Estimated by a model fitted to DFT

crystal, method, work per unit area to separate the interface into two free surfaces [J/m²]
P2_13 ZrOS(100)/Pm-3m SrTiO3(100) interface, surrogate r2SCAN+rVV10, 2.4
Fm-3m BaO(100)/P-3m1 AgScSe2(10-14) interface, surrogate r2SCAN+rVV10, 0.92
Fm-3m LaS(100) on I4/mmm In(001), surrogate r2SCAN+rVV10, 1.12
Fd-3m PrPt2(110)/Fd-3m YPt2(110) interface, surrogate r2SCAN+rVV10, 3.94